Surrogate-model predictions

Substitutional vanadium complexed with an interstitial N atom in diamond-cubic Ge [Fd3̄m, no. 227] was studied in ML-estimated HSE06 (remark: shallow levels aren't counted), where its ε(0/1-) − Ev equals 0.67 eV.

C on Hf's site next to Cu on Hf's site in monoclinic HfO2 [P21/c] was studied in estimated HSE06 (remark: shallow levels aren't counted), where its ε(0/1-) − Ev equals 1.13 eV.

Within estimated HSE06, Ag on Ga's site next to interstitial N in wurtzite GaN [P63mc] (remark: shallow levels aren't counted) is found to have an ε(1+/0) − Ev of 1.18 eV.

Within ML-predicted HSE06, the (In_Ga + Fᵢ) complex in beta-Ga₂O₃ (remark: shallow levels aren't counted) is found to have an ε(1+/0) − Ev of 0.48 eV.

Within estimated HSE06, the (Liᵢ + Nᵢ) complex in wurtzite ZnO (remark: shallow levels aren't counted) is found to have an ε(1+/0) − Ev of 1.04 eV.

A Zr atom occupying a La lattice site complexed with an interstitial vanadium atom in A-La₂O₃ was studied in surrogate HSE06 (remark: shallow levels aren't counted), where its ε(1-/2-) − Ev equals 4.87 eV.

Within ML-predicted HSE06, the (C_O + K_Zr) complex in monoclinic ZrO₂ (remark: shallow levels aren't counted) is found to have an ε(0/2-) − Ev of 3.62 eV.

The (Cl_N + Cl_N) complex in hexagonal BN was studied in estimated HSE06 (remark: shallow levels aren't counted), where its ε(2+/1+) − Ev equals 3.2 eV.

Within ML-HSE06, B on Be's site next to Sr on Be's site in wurtzite BeO [P63mc] (remark: shallow levels aren't counted) is found to have an ε(1+/1-) − Ev of 7.2 eV.

Within ML-predicted HSE06, a Ti atom occupying a Si lattice site complexed with a vanadium atom occupying a Si lattice site in 4H-SiC (remark: shallow levels aren't counted) is found to have an ε(1+/0) − Ev of 1.06 eV.

Within surrogate HSE06, the (Se_O + V_In) complex in ZnGaInO₄ [P2/m, no. 10] (ordered arrangement of the alloy atoms) (remark: shallow levels aren't counted) is found to have an ε(0/1-) − Ev of 1.94 eV.

Within surrogate HSE06, the (Li_Zn + Li_Zn) complex in zinc-blende ZnSe (remark: shallow levels aren't counted) is found to have an ε(1-/2-) − Ev of 0.33 eV.

Within ML-estimated HSE06, the (Be_Hf + Cᵢ) complex in ordered Hf₀.₅Zr₀.₅O₂ [Pc, no. 7] (ordered arrangement of the alloy atoms) (remark: shallow levels aren't counted) is found to have an ε(2-/4-) − Ev of 4.38 eV.

Within surrogate HSE06, O on N's site next to interstitial vanadium (V, which isn't a vacancy) in β-Si3N4 [P63/m] (remark: shallow levels aren't counted) is found to have an ε(2-/3-) − Ev of 5.6 eV.

The (Mn_Al + S_O) complex in corundum (Al₂O₃) was studied in estimated HSE06 (remark: shallow levels aren't counted), where its ε(2+/1+) − Ev equals 1.48 eV.

Within ML-predicted HSE06, the (V_Zn + Cᵢ) complex in cubic ZnS (remark: shallow levels aren't counted) is found to have an ε(0/1-) − Ev of 2.34 eV.